# Machine-learning estimates for known or invented materials

At the ML-r2SCAN+rVV10 level, La5YSe6 [C2/m] shows an estimated band gap of 0.00 eV.

According to ML-HSE06, InAlTe3 [No. 8] has an estimated band gap of 1.25 eV.

According to ML-RPBE, the (100) surface of CdZn3Te4 [P-43m] has a *OH adsorption energy ΔE from RPBE of 1.08 eV.

According to ML-r2SCAN+rVV10, CsLaSnBr6 [No. 149] has an effective mass of electrons of 19.1 m0.